Values estimated by a neural network for materials that may not exist:

Calculations on Sb2Te(0001) on 6H SiC(0001)B with ML-r2SCAN+rVV10 with HSE06 band edges (remark: this method failed a lab check) yield an electron injection barrier of 1.39 eV.
Calculations on the InGaAs2/Lu2Hf2O7 interface with ML-r2SCAN with hybrid band edges (remark: a learned potential made the glass; this method failed a lab check) yield an electron injection barrier of 2.87 eV.
With ML-r2SCAN+U, we obtain for Ti2AlO5 [#63] (remark: without LO-TO splitting) a maximum zone-center phonon frequency (no LO-TO splitting) of 793 cm^-1.
With ML-r2SCAN, we obtain for Sr2MgAl3 [R-3m] a predicted bandgap of 0.00 eV.
Calculations on PdIr3Cr2Zn12Ti4 [#71] with ML-r2SCAN yield a modulus of rigidity (G) of 62 GPa.
With ML-r2SCAN, we obtain for a MgSc/ZrO2 gate stack (remark: a learned potential made the glass) an unrelaxed Wad of 3.40 J/m2.
With ML-r2SCAN, we obtain for Ag2MgSr9N3F13 [#11] (remark: without LO-TO splitting) a maximum zone-center phonon frequency (no LO-TO splitting) of 575 cm^-1.
Calculations on a La-on-Lu antisite (La_Lu) in orthorhombic lanthanum lutetium oxide (optimal growth conditions for forming the defect) with ML-r2SCAN with HSE06 band edges (remark: further charges may be stable) yield a defect formation enthalpy with the Fermi energy at midgap of 0.86 eV.
Calculations on SrHg(110) on Ge(111) with ML-r2SCAN+rVV10 (remark: this method failed a lab check) yield a work of separation per unit area of 1.80 J/m2.
Calculations on cubic GaN(111)A grown on Al5C3N(0001) with ML-r2SCAN+rVV10 with HSE06 band edges yield a valence-band offset (GaN minus Al5C3N) of -0.76 eV.
Calculations on GaInBa2O5 [#74] with ML-r2SCAN+rVV10 yield a bulk elastic modulus of 117 GPa.
Calculations on La2YMgAg4 [P4/mmm] with ML-r2SCAN yield an E_f of -0.25 eV atom⁻¹.
Calculations on TaCr2 on AlN(10-10) with ML-r2SCAN with HSE06 band edges (remark: this method failed a lab check) yield an electron injection barrier of 2.52 eV.
Calculations on interstitial B in Ba3B4O9 [R-3m] with ML-HSE06 (remark: further charges may be stable) yield an acceptor ionization energy (0/−) of 4.72 eV.
Calculations on Pt2Ca3 [#127] with ML-r2SCAN yield a bulk elastic modulus of 58 GPa.
With ML-r2SCAN+U, we obtain for MnZnNiF6 [#149] (remark: without LO-TO splitting) a maximum zone-center phonon frequency (no LO-TO splitting) of 476 cm^-1.